As6Ba3GeSi2 in No. 2 / ML-r²SCANh / heat of formation -0.82 eV/atom
Cu2S4Ti in No. 135, (110) slab / ML-r2SCAN / surface formation energy 0.28 J/m^2
bilayer NbPd2Te3 / ML-r²SCAN+rVV10 (remark: this method failed a lab check) / ideal work of separation 0.378 J/m^2
CaCoIrSi2 in No. 119, (116) slab / ML-r2SCAN / surface formation energy 1.65 J/m^2
Ba(110) on LaOCl(001) (matlockite structure) / ML-r²SCAN+rVV10 (remark: this method failed a lab check) / work of separation W_sep 0.41 J/m^2
LiNiCu2 in Cmmm, neutral Ni vacancy, Ni-rich / ML-r2SCAN / ΔEf 1.04 eV
In2NiZr6 in No. 189, V_{In}[0], indium chemical potential at its upper limit / ML-r2SCAN / ΔEf 3.12 eV
B10BiIn2Sc7 in No. 156 / ML-PBEsol / intrinsic resistivity at 300 K 20.0 μΩ·cm
C10H24N2O4 in No. 12 / ML-r²SCAN+rVV10 / modulus of rigidity (G) 7.0 GPa
Ba3N3Sc in No. 146 / ML-r2SCAN / hole eff. mass 2.33 m_e
amorphous 81.6SiO₂·16.3SrO·2La₂O₃ / ML-r²SCAN+rVV10 (remark: a learned potential made the glass) / Young's modulus E 64 GPa
Sr5Si3 on 3C-SiC(001) / ML-r²SCAN with HSE06 band edges (remark: this method failed a lab check) / n-type barrier height 0.47 eV
Er5Si3 on Si(111), with segregated Sb / ML-r2SCAN / interfacial energy 0.34 J/m^2
ZrSiSe/1L SnSe2 contact / ML-r²SCAN+rVV10 with HSE06 band edges (remark: this method failed a lab check) / n-type barrier height 0.21 eV
orthorhombic SiSe2(010)/tetragonal PbTiO3(210) junction / ML-r²SCAN+rVV10 with HSE06 band edges / valence band offset ΔEv (positive if lower in PbTiO3) -0.91 eV
O6Sn2Zr in No. 14 / ML-HSE06 / predicted band gap 3.90 eV